# Neural-network predictions

V₄Ni₄AgAuS₁₆ (space group F4̄3m, cubic), (100)-oriented surface
functional: ML-r2SCAN
O adsorption energy (r2SCAN): 1.42 eV

GaWMo₃ (space group Amm2, orthorhombic)
functional: ML-r2SCAN
bare plasma frequency ωpl: 4.66 eV

SrCo₂O₄ (space group Pnma, orthorhombic), chlorine replacing oxygen (ClO)
functional: ML-r2SCAN with HSE06 band edges
remark: further charges may be stable
(+1/0) charge transition level above the VBM: 2.31 eV

Y₂InO₄Br (space group Cmcm, orthorhombic)
functional: ML-r2SCAN, without spin-orbit coupling, over all directions
CBM effective mass: 0.43 mₑ

Ca₄Te₃H₂O₁₁ (space group P6₃/mmc, hexagonal)
functional: ML-HSE06
predicted VBM–CBM gap: 4.56 eV

Cs₄HgGa₁₂Sb₆P₄ (space group R3̄, rhombohedral)
functional: ML-HSE06
predicted VBM–CBM gap: 0.73 eV

Ac₃Er₃Al₂Se₈ (space group P1̄, triclinic)
functional: ML-r2SCAN
remark: 4f levels left out
predicted VBM–CBM gap: 0.22 eV

Si (space group Im3̄m, cubic), single antimony impurity atom
functional: ML-r2SCAN
solution energy relative to the elemental solute: 1.27 eV

CaSc₂Te₄ (space group C2/m, monoclinic), (001)-oriented surface, from the bulk band edges
functional: ML-r2SCAN+rVV10
IP: 4.89 eV

cubic ScN(100) on top of cubic BeSe(110)
functional: ML-r2SCAN+rVV10 with HSE06 band edges
VBO (ScN relative to BeSe): 0.91 eV

film of Ti(0001) on N-terminated ε-Fe2N-structured Ta₂N(0001)
functional: ML-r2SCAN+rVV10
remark: this method failed a lab check
W_sep: 5.76 J m-2

La₅Pb₂Sb (space group Pbam, orthorhombic), (100)-oriented surface
functional: ML-r2SCAN
work function φ: 2.54 eV

ZnMoF₅ (space group P2₁/c, monoclinic)
functional: ML-r2SCAN+U and HSE06
clamped-ion dielectric permittivity ε(∞): 2.36

amorphous Te₀.₇₄In₀.₂₆O₁.₈₇
functional: ML-r2SCAN+rVV10
remark: a learned potential made the glass
elastic modulus: 49.0 GPa

Bi₃Sc₃Zr₂Se₁₃ (space group P312, trigonal), (0001)-oriented surface
functional: ML-r2SCAN+rVV10
IP: 6.22 eV

β-Al1.5In0.5O3/β-Al0.5In0.25Ga1.25O3 on β-Al1.25In0.25Ga0.5O3(001)
functional: an ML model of a dielectric-dependent hybrid + spin-orbit coupling
remark: this method failed a lab check
VBO (β-Al₁.₅In₀.₅O₃ relative to β-Al₀.₅In₀.₂₅Ga₁.₂₅O₃): -0.31 eV

film of Pd(001) on α-MoB-structured MoB(112)
functional: ML-r2SCAN+rVV10
remark: this method failed a lab check
W_sep: 4.28 J m-2

largely disordered PtTi/a-HfO₂ interface
functional: ML-r2SCAN
remark: a learned potential made the glass
work of adhesion Wad for rigid separation: 3.97 J m-2

trigonal SrGeTeO₆(112̄2) on a tetragonal InGaSb₂(112) [zincblende (110)] substrate
functional: ML-r2SCAN+rVV10
remark: this method failed a lab check
W_sep: 0.93 J m-2

Cu₂ZnGeTe₃S (space group Cm, monoclinic), vanadium replacing zinc
functional: ML-r2SCAN+rVV10 with HSE06 band edges
remark: further charges may be stable
(+1/0) charge transition level above the VBM: 0.25 eV

amorphous strontium aluminum oxynitride (Sr₀.₆₄Al₀.₃₆O₀.₄₃₈N₀.₄₉₄)
functional: ML-r2SCAN with HSE06's shift
remark: a learned potential made the glass; this method failed a lab check
predicted Tauc bandgap Eg: 2.70 eV

C₁₂H₁₂I₄Ag₂N₆ (space group C2/c, monoclinic), (111̄)-oriented surface, from the bulk band edges
functional: ML-HSE06
IP: 6.02 eV

La5Sm4Eu2Gd5N16 (space group P3m1), neutral N vacancy, N-rich
functional: ML-r2SCAN
defect formation enthalpy ΔHf: 0.89 eV

GeCuF₆ (space group R3̄, rhombohedral), fluorine-site vacancy (VF)
functional: ML-DD-RSH-CAM
remark: further charges may be stable
(0/-1) charge transition level above the VBM: 7.17 eV

PuRuB₄ (space group Cmmm, orthorhombic)
functional: ML-r2SCAN
formation enthalpy: -0.60 eV/atom

Cd₃S₂Se (space group Cc, monoclinic), sulfur-on-cadmium antisite defect (SCd)
functional: ML-HSE06
remark: further charges may be stable
(+1/0) charge transition level above the VBM: 0.58 eV

PbZrO₃ (space group R3̄, rhombohedral)
functional: ML-r2SCAN+U+rVV10
shear elastic modulus: 25.3 GPa

ScNi₂Zn₂ (space group C2/m, monoclinic), (100)-oriented surface
functional: ML-r2SCAN
γ_surf: 1.49 J m-2

Ni3Ir4Sn (space group I4/mmm)
functional: ML-r2SCAN
shear elastic modulus: 105 GPa

amorphous Si₀.₅₁Mg₀.₄₉O₁.₅₁
functional: ML-r2SCAN
remark: a learned potential made the glass
predicted band gap (tail states included): 4.26 eV

Ga₂AsP(110) covered by Rh₂Si
functional: ML-r2SCAN
interface energy per unit area: 0.82 J m-2

Na₃LuNb₂O₈ (space group P3̄m1, trigonal), (0001)-oriented surface
functional: ML-r2SCAN
IP: 6.69 eV